Machine-learning estimates, not calculations

ML-estimated HSE06 run on hexagonal La2O3 (P-3m1), vacancy of O next to interstitial Cu finished: binding energy of the complex (V_O^2+ + Cu_i^1+ → (V_O-Cu_i)^3+, positive = bound) = 0.13 eV
ML-predicted HSE06 run on wurtzite gallium nitride (P6_3mc), O interstitial complexed with a C interstitial (remark: shallow levels aren't counted) finished: (2+/1+) level relative to the valence band maximum = 1.39 eV
ML-HSE06 run on 2H-tungsten disulfide, Ta substituting for W complexed with F substituting for S finished: binding energy of the complex (F_S^1+ + Ta_W^1- → (F_S-Ta_W)^0, positive = bound) = 0.96 eV
surrogate HSE06 run on monoclinic gallium(III) oxide, Re substituting for Ga complexed with Li substituting for Ga finished: binding energy of the complex (Li_Ga^1- + Re_Ga^2+ → (Li_Ga-Re_Ga)^1+, positive = bound) = 2.3 eV
ML-predicted HSE06 run on monoclinic ZrO2 (P21/c), Nb on Zr's site next to Sn on Zr's site finished: binding energy of the complex (Nb_Zr^0 + Sn_Zr^0 → (Nb_Zr-Sn_Zr)^0, positive = bound) = 0.04 eV
estimated HSE06 run on cubic C (carbon) (Fd-3m), Si at a substitutional site complexed with N at a substitutional site finished: binding energy of the complex (p-type limit, EF = Ev, positive = bound) = 1.14 eV
surrogate HSE06 run on monoclinic HfO2 (P21/c), Zr on Hf's site next to interstitial Cr (remark: shallow levels aren't counted) finished: (3+/2+) level's depth below the conduction band minimum = 3.53 eV
ML-HSE06 run on zinc-blende gallium arsenide, Ni interstitial complexed with F substituting for As (remark: shallow levels aren't counted) finished: (2+/0) level relative to the valence band maximum = 0.61 eV
ML-estimated HSE06 run on diamond cubic Si (Fd-3m), Pd on Si's site next to a vacancy of Si (remark: shallow levels aren't counted) finished: (1-/2-) level's depth below the conduction band minimum = 0.32 eV
estimated HSE06 run on w-aluminum nitride, P substituting for Al complexed with Na substituting for Al finished: binding energy of the complex (Na_Al^2- + P_Al^0 → (Na_Al-P_Al)^2-, positive = bound) = 0.61 eV
ML-predicted r2SCAN run on Y3Al5O12 (Ia-3d), Te migration by the vacancy mechanism, garnet, on O's site, paired with a vacancy of O, charge 0 finished: migration barrier = 4 eV
surrogate HSE06 run on wurtzite BeO (P63mc), Nb on Be's site next to P on O's site finished: binding energy of the complex (neutral defects, positive = bound) = 5.28 eV
estimated HSE06 run on alpha-quartz GeO2 (P3121), Cd on Ge's site next to Ti on Ge's site finished: binding energy of the complex (Cd_Ge^2- + Ti_Ge^0 → (Cd_Ge-Ti_Ge)^2-, positive = bound) = 0.16 eV
estimated HSE06 run on 3C-SiC (F-43m), Li on Si's site next to interstitial Cu finished: binding energy of the complex (Li_Si^0 + Cu_i^1+ → (Li_Si-Cu_i)^1+, positive = bound) = 1.33 eV
ML-HSE06 run on rhombohedral LiTaO3 (lithium tantalate) (R3c), Ga diffusing interstitially, rhombohedral, triply positive finished: migration barrier = 1.89 eV
ML-estimated r2SCAN run on hexagonal MoS2 (molybdenum disulphide) (P6_3/mmc), Bi diffusing interstitially, bulk 2H, singly positive finished: migration barrier = 1.24 eV
ML-predicted HSE06 run on monoclinic InGaZnO4 (IGZO) (P2/m), Zr substituting for Ga complexed with S substituting for O, long-range-ordered alloy finished: binding energy of the complex (S_O^0 + Zr_Ga^1+ → (S_O-Zr_Ga)^1+, positive = bound) = -0.18 eV
estimated HSE06 run on zinc-blende boron nitride, Ca substituting for B complexed with Be substituting for B (remark: shallow levels aren't counted) finished: (1+/0) level relative to the valence band maximum = 0.29 eV
ML-estimated HSE06 run on zinc-blende ZnS, Fe interstitial complexed with Ag substituting for Zn finished: binding energy of the complex (Ag_Zn^1- + Fe_i^1+ → (Ag_Zn-Fe_i)^0, positive = bound) = 0.74 eV
ML-HSE06 run on cubic yttria, F interstitial complexed with Fe substituting for Y finished: binding energy of the complex (n-type limit, EF = Ec, positive = bound) = -0.42 eV
ML-estimated HSE06 run on α-aluminum oxide (R-3c), Na interstitial complexed with an O vacancy (remark: shallow levels aren't counted) finished: (1+/0) level relative to the valence band maximum = 6.56 eV
estimated HSE06 run on zinc-blende gallium phosphide (F-43m), vanadium interstitial complexed with In substituting for Ga finished: binding energy of the complex (In_Ga^0 + vanadium_i^2+ → (In_Ga-vanadium_i)^2+, positive = bound) = 0.09 eV
ML-estimated HSE06 run on CuAu-type InGaAs2, As vacancy complexed with B substituting for In, long-range-ordered alloy finished: binding energy of the complex (neutral defects, positive = bound) = -0.04 eV
ML-estimated HSE06 run on c-indium(III) oxide, Cu interstitial complexed with Cu substituting for In finished: binding energy of the complex (Fermi level at the host's own trapped hole's level, positive = bound) = 0.77 eV
estimated HSE06 run on zinc-blende CdTe (F-43m), interstitial Cu next to interstitial K (remark: shallow levels aren't counted) finished: (2+/0) level relative to the valence band maximum = 1.49 eV
ML-HSE06 run on cubic indium phosphide (F-43m), Cu interstitial complexed with a P vacancy (remark: shallow levels aren't counted) finished: (2+/0) level relative to the valence band maximum = 0.8 eV
surrogate HSE06 run on HfZrO4 (Pc), Ba on Hf's site next to C on O's site, an ordered alloy finished: binding energy of the complex (Ba_Hf^2- + C_O^2+ → (Ba_Hf-C_O)^0, positive = bound) = 1.78 eV
estimated HSE06 run on cubic ZnSe (zinc selenide) (F-43m), C diffusing interstitially, zinc-blende, doubly negative finished: migration barrier = 1.26 eV
ML-predicted HSE06 run on rhombohedral LaAlO3 (R-3c), interstitial Na next to interstitial vanadium (V, which isn't a vacancy) finished: binding energy of the complex (neutral defects, positive = bound) = 0.8 eV
ML-predicted HSE06 run on bixbyite scandia, Fe interstitial complexed with Sr substituting for Sc (remark: shallow levels aren't counted) finished: acceptor ionization energy (0/1-) = 4.33 eV
ML-predicted HSE06 run on alpha-tin monoxide (P4/nmm), Ga substituting for O complexed with C substituting for O finished: binding energy of the complex (neutral defects, positive = bound) = 1.44 eV
ML-HSE06 run on cubic Cu2O (copper(I) oxide) (Pn-3m), Br diffusing interstitially, cuprite, triply positive finished: migration barrier = 0.91 eV